Estimated by a model fitted to DFT

α-quartz SiO2, one C atom in place of a host Si atom and an interstitial N atom side by side; estimated HSE06; binding energy (positive if they attract) (C_Si(0) + N_i(+1) → C_Si–N_i(+1)): 1.87 eV
alpha-Al2O3, Fe_Al-Ti_Al complex; surrogate HSE06; equilibrium binding energy at mid-gap: 0.61 eV
cubic ZnS, nearest-neighbour pair of one Al atom in place of a host Zn atom and Lu occupying one Zn site; ML-HSE06; reaction energy gain for Al_Zn(+1) + Lu_Zn(-1) → Al_Zn–Lu_Zn(0): 0.58 eV
3C-SiC, Bi on Si's site next to a vacancy of Si; estimated HSE06; binding energy (positive if they attract) (between neutral defects): 1.95 eV
wurtzite ZnO, one Cu atom in an interstitial position next to substitutional Re on the Zn site; estimated HSE06; binding energy (positive if they attract) (Fermi level at the valence band's top): -2.29 eV
β-Si3N4 in P63/m, Si on N's site next to interstitial vanadium (V, which isn't a vacancy); ML-predicted HSE; binding energy (positive if they attract) (Si_N(+1) + vanadium_i(+1) → Si_N–vanadium_i(+2)): 0.8 eV
w-AlN, gallium on the nitrogen site next to interstitial sodium; surrogate HSE06; binding energy (positive if they attract) (Fermi level at the valence band's top): -1.29 eV
wurtzite GaN, C on Ga's site next to Ca on Ga's site; ML-predicted HSE06; charge-neutral pair binding energy: 3.88 eV
polar orthorhombic HfO2, Li_Hf substitutional defect with Ti on the Hf sublattice as its nearest neighbour; ML-predicted HSE06; binding energy for Li_Hf(0) + Ti_Hf(0) → Li_Hf–Ti_Hf(0): 0.39 eV
rhombohedral LaAlO3, iron atom occupying an aluminum site paired with gallium substituting for aluminum; ML-HSE06; fixed-charge binding energy (q = 0): 0.03 eV
diamond cubic Si, complex of Zn replacing a Si atom and a N atom at an interstitial site; surrogate HSE06; binding energy (positive if they attract) (Fermi level at the valence band's top): 1.5 eV
quartz-type GeO2, Y on Ge's site next to interstitial Cl; ML-predicted HSE06; binding energy of the +1 complex: 1.21 eV
zinc-blende CdTe, Br_Te-P_Te complex; ML-predicted HSE06; binding energy of the neutral pair: 1.89 eV
InGaZnO4 in P2/m, F_O-Y_Ga pair, an ordered alloy; ML-HSE06; binding energy (Fermi level at the valence band's top): 0.18 eV
monoclinic ZrO2, interstitial H atom and P occupying one O site side by side; ML-predicted HSE06; binding energy (positive if they attract) (between neutral defects): 3.65 eV
HfSiO4 in I41/amd, W on Hf's site next to W on Hf's site; ML-estimated HSE06; binding energy (positive if they attract) (W_Hf(-2) + W_Hf(-2) → W_Hf–W_Hf(-4)): 0.06 eV
beta-Ga2O3 in C2/m, Si on O's site next to interstitial H; ML-HSE06; energy gain upon Si_O(-2) + H_i(+1) → Si_O–H_i(-1): 1.83 eV
C in Fd-3m, Ge_C substitution next to an extra, interstitial F atom; ML-predicted HSE06; binding energy for Ge_C(0) + F_i(-1) + h⁺ → Ge_C–F_i(0): 0.41 eV
cuprite Cu2O, single Ca atom replacing Cu and the Cr interstitial on neighbouring sites; estimated HSE06; complex binding energy with E_F at mid-gap: 0.09 eV
zinc-blende SiGe, nearest-neighbor pair of a Ga atom occupying a Si site and substitutional Al on the Ge sublattice, an ordered alloy; ML-estimated HSE06; binding energy for all-neutral constituents: -0.06 eV
bulk 2H-MoS2, substitutional As on the S site directly beside the P-on-S substitution; ML-HSE06; energy lowering upon pairing, As_S(0) + P_S(-1) → As_S–P_S(-1): 0.18 eV
zinc-blende GaAs in F-43m, complex of La on the Ga site and a Li interstitial; estimated HSE06; complex binding energy with E_F at the valence band's top: 0.16 eV
bixbyite In2O3, Sn_In-In_i complex; ML-estimated HSE06; binding energy (positive if they attract) (between neutral defects): -0.21 eV
h-BN in P63/mmc, nearest-neighbor pair of molybdenum replacing a boron atom and calcium on the boron site; surrogate HSE06; binding energy with the Fermi level at mid-gap: 1.62 eV